Estimates, from a fitted model

In what follows, the ML-estimated linear thermal expansion coefficient of Co2Ba3Cl2O5 is taken as 18 ppm/K.
- Hf0.89Zr0.11Si (hafnium zirconium silicide): ML-estimated linear thermal expansivity ~ 6.3 10⁻⁶/K
Exercise 4. Use the fact that the ML-estimated linear thermal expansion coefficient of As8Ga7In is 2.8 10⁻⁶/K.
Key facts about LaCr0.95Ir0.05S3
• ML-estimated linear thermal expansion coefficient: 8 ppm/K